To the reader: each result here is what a machine-learned model estimates the named functional would give, not a calculation or measurement. Some random noise has been added.

Q: What is the ML-estimated HSE06 interstitial trapping energy (energy before capture minus energy after, neutral charge states throughout) for the defect in Ge (Fd-3m) made by adding an interstitial Cu atom to the N4V complex? A: about 2.1 eV.
The entry for Au(001) on CoSi(110) (FeSi structure) with 12.3 atoms of Mn per square nanometre between them (remark: not checked against measurements) records the ML-estimated r2SCAN relaxed work of separation (cost per unit area of detaching the film, with the impurity on the more favourable face) as 3.19 J/m².
Result for the PtGa2/Ge(111) heterointerface hosting Ga on the Ge sublattice (remark: an idealized interface), ML-estimated r2SCAN level, bulk-to-interface segregation energy: about -0.49 eV.
In ML-estimated HSE06, the defect-pair binding energy (all species neutral, positive for attraction) associated with quartz-type GeO2 with In occupying one Ge site sitting right next to substitutional Ti on the Ge site is about 0.83 eV.
ML-estimated HSE06 | the nearest-neighbour pair of a substitutional Mn atom and Mg at a site normally held by Ge in Ge | pairing energy (isolated neutral defects minus neutral pair, positive if bound) | 0.48 eV
We consider the Al_i defect bound to a vacancy whose nearest neighbours include two Se in silicon, for which the ML-estimated HSE06 trapping energy (energy released when the neutral cluster binds one more neutral interstitial) is 3.6 eV.
The value we adopt for the ML-estimated r2SCAN solute segregation energy (energy with the dopant at its preferred interface site less that with it in the semiconductor) of a single Be atom replacing Ge at the junction of ZrSi2 and Ge(110) (remark: an idealized interface) is -0.6 eV.
If ML-estimated r2SCAN is used for N on the Si sublattice at an interface site in the NbAl3/Si(001) stack (remark: an idealized interface), the resulting segregation energy (minimum dopant energy over interface sites minus its energy within the semiconductor) is -2.23 eV.
Our ML-estimated HSE06 estimate of the pair binding strength (energy by which the neutral pair lies below its separate neutral constituents) for the nearest-neighbour configuration of an interstitial Na atom and one vanadium atom in an interstitial position in germanium is 1.1 eV.
The short answer is that the ML-estimated r2SCAN best-site segregation energy (interface minus semiconductor interior) for the Hf3Ge2/Si(001) heterointerface hosting a single Sb atom replacing Si (remark: an idealized interface) is -0.67 eV.
For the segregation energy (negative when the best interface site is more stable than a site inside the semiconductor) of Mn at an interstitial site at the interface between Os (hcp) and Si(110) (remark: an idealized interface), ML-estimated r2SCAN yields -2.2 eV.
ML-estimated HSE06 interstitial trapping energy for one Al atom in an interstitial position held at the dopant-decorated vacancy N4V in silicon (remark: all defects neutral): about 1.54 eV.
ML-estimated r2SCAN | Au(001) bonded to X2 oxyorthosilicate-type Y2SiO5(-111) with C at an areal density of 4.0 nm^-2 in between (remark: not checked against measurements) | work of separation (relaxed, with the impurity staying on whichever surface gives the lower energy) | about 0.0 J/m²
Modelling the nearest-neighbour configuration of a single Sb atom replacing C and Se on the C sublattice in 3C-SiC with ML-estimated HSE06, one finds that the pair stabilization energy (energy saved by combining two neutral defects into a neutral complex) is about 0.0 eV.
In this work, the best-site segregation energy (interface minus semiconductor interior) for Bi substituting for Si at the junction of NbCo2Ga (relaxed from COD 1524143) and Si(001) (remark: an idealized interface) at the ML-estimated r2SCAN level is about -1.8 eV.
